Machine-learning estimates, not calculations

We ran ML-r2SCAN meta-GGA on vacancy-mediated Zn diffusion on the Ti sublattice in TiO₂ (titanium dioxide) in I4₁/amd (anatase, -6 charge state) and found that its migration barrier is 2.01 eV. When Beᵢ diffusion in YF₃ (yttrium fluoride) in Pnma (orthorhombic, +2 charge state) is calculated with ML-r2SCAN meta-GGA, the migration barrier is 0.93 eV. We ran surrogate HSE06 hybrid DFT on As on La's site next to I on O's site in hexagonal La2O3 in P-3m1 (remark: shallow levels aren't counted) and found that its (−3/−5) defect level above the top of the valence band is 5.04 eV. When the Bi_C-B_Si complex in 4H-silicon carbide is calculated with ML-HSE06 hybrid DFT, the binding energy of the complex (energy released on pairing) for EF = Ev + Eg/2 is 2.07 eV. We ran ML-predicted HSE06 hybrid DFT on the Li_Zn-Br_S complex in zinc-blende ZnS in F4̄3m and found that its binding energy of the complex (energy released on pairing) for neutral pair from neutral constituents is 4.17 eV. We ran ML-estimated HSE06 hybrid DFT on the Fᵢ-Cu_Ga complex in zinc-blende gallium arsenide and found that its binding energy of the complex (energy released on pairing) for (Cu_Ga–Fᵢ)⁰ from Cu_Ga⁻¹ + Fᵢ⁺¹ is 0.58 eV. When the Mo_Sr-Ca_Ti complex in antiferrodistortive strontium titanate is calculated with surrogate HSE06 hybrid DFT, the binding energy of the complex (energy released on pairing) for (Ca_Ti–Mo_Sr)⁺¹ from Ca_Ti⁻² + Mo_Sr⁺³ is 0.59 eV. We ran estimated r2SCAN meta-GGA on Wᵢ diffusion in YOF (yttrium oxyfluoride) in R3̄m (rhombohedral, +6 charge state) and found that its migration barrier is 2.62 eV. We ran ML-HSE06 hybrid DFT on Te on F's site next to Y on Ca's site in CaF2 in Fm-3m (remark: shallow levels aren't counted) and found that its (+4/+3) defect level above the top of the valence band is 1.83 eV. When the complex formed by interstitial vanadium and Hf-site Sn in HfO₂ (hafnium oxide) in Pca2₁ is calculated with ML-estimated HSE06 hybrid DFT, the binding energy of the complex (energy released on pairing) for EF = Ev + Eg/2 is 0.28 eV. We ran surrogate HSE06 hybrid DFT on the I_N-C_Ga complex in hexagonal gallium nitride and found that its binding energy of the complex (energy released on pairing) for EF = Ev + Eg/2 is 0.5 eV. We ran ML-predicted HSE06 hybrid DFT on the Na_Zn-Ga_O complex in wurtzite zinc oxide in P6₃mc and found that its binding energy of the complex (energy released on pairing) for (Ga_O–Na_Zn)⁰ from Ga_O⁺¹ + Na_Zn⁻¹ is 0.8 eV. When the Mg_Si-C_Si complex in sinoite (disilicon dinitride oxide) is calculated with ML-predicted HSE06 hybrid DFT (remark: shallow levels aren't counted), the (−1/−2) defect level above the top of the valence band is 2.41 eV. When the Sn_Al-C_O complex in α-alumina in R3̄c is calculated with ML-HSE06 hybrid DFT (remark: shallow levels aren't counted), the (+5/+4) defect level above the top of the valence band is 1.11 eV. We ran surrogate HSE06 hybrid DFT on the In_Ge-Be_Ge complex in rutile germanium dioxide in P4₂/mnm (remark: shallow levels aren't counted) and found that its (−1/−2) defect level above the top of the valence band is 1.46 eV. We ran ML-predicted r2SCAN meta-GGA on Siᵢ diffusion in ZrO₂ (zirconia) in P4₂/nmc (tetragonal, -2 charge state) and found that its migration barrier is 1.27 eV.